Neural-network predictions for materials that may not exist

At the ML-DD-RSH-CAM level, the S vacancy (V_S) in Na₃YS₃ in I4̄3m, no. 217 (remark: further charges may be stable) shows a donor level (+/0) above E_v of 3.61 eV.
At the ML-HSE06 hybrid DFT level, Hf-site Fe (Fe_Hf) in ordered Hf₀.₅Ti₀.₅O₂ in I4₁/a, no. 88 (remark: further charges may be stable) shows a donor level (+/0) above E_v of 0.55 eV.
At the ML-DD-RSH-CAM level, P-site Te (Te_P) in Cu₄SiP₈ in I4₁/a, no. 88 (remark: further charges may be stable) shows a donor level (+/0) above E_v of 1.45 eV.
At the ML-HSE06 hybrid DFT level, O-site C (C_O) in MgV₂O₆ (magnesium metavanadate) in Pc, no. 7 (remark: further charges may be stable) shows a donor level (+/0) above E_v of 2.91 eV.
According to ML-r2SCAN with HSE06 band edges, Sc-site Zr (Zr_Sc) in Sc₂O₃ (scandium oxide) in R3̄c, no. 167 (remark: further charges may be stable) has a donor level (+/0) above E_v of 5.35 eV.
According to ML-r2SCAN+rVV10 with HSE06 band edges, In-site Mg (Mg_In) in ordered In₀.₅Ga₀.₅N in I4̄2d, no. 122 (remark: further charges may be stable) has a donor level (+/0) above E_v of 0.01 eV.
According to ML-r2SCAN with HSE06 band edges, Cu-site Fe (Fe_Cu) in LaCuO₂ in R3̄m, no. 166 (remark: further charges may be stable) has a donor level (+/0) above E_v of 1.81 eV.
According to ML-HSE06 hybrid DFT, I on Te's site in P2Te2O9 in Cc (remark: further charges may be stable) has a donor level (+/0) above E_v of 2.22 eV.
At the ML-HSE06 hybrid DFT level, the Br vacancy (V_Br) in ThNBr (thorium nitride bromide) in P4/nmm, no. 129 (remark: further charges may be stable) shows a donor level (+/0) above E_v of 2.94 eV.
According to ML-r2SCAN with HSE06 band edges, interstitial O in Gd2Ti4O11 in C2/c (remark: further charges may be stable) has a donor level (+/0) above E_v of 1.30 eV.
According to ML-DD-RSH-CAM, the Te vacancy (V_Te) in BaSc₂Te₄ in Pnma, no. 62 (remark: further charges may be stable) has a donor level (+/0) above E_v of 1.11 eV.
According to ML-r2SCAN with HSE06 band edges, O-site Ir (Ir_O) in CaZrO₃ (calcium zirconate) in Pnma, no. 62 (remark: further charges may be stable) has a donor level (+/0) above E_v of 3.02 eV.
At the ML-r2SCAN with HSE06 band edges level, Li on Mg's site in Ba2MgSi2O7 in C2/c (remark: further charges may be stable) shows a donor level (+/0) above E_v of 0.50 eV.
According to ML-r2SCAN+rVV10 with HSE06 band edges, Se on Zn's site in Zn2TeSe in R3m (remark: further charges may be stable) has a donor level (+/0) above E_v of 0.20 eV.
At the ML-PBE0 level, Mg on Al's site in AlN in P63mc (remark: further charges may be stable) shows a donor level (+/0) above E_v of 0.25 eV.
At the ML-HSE06 hybrid DFT level, interstitial Ga (Gaᵢ) in Si (silicon) in P6₃/mmc, no. 194 (remark: further charges may be stable) shows a donor level (+/0) above E_v of 0.81 eV.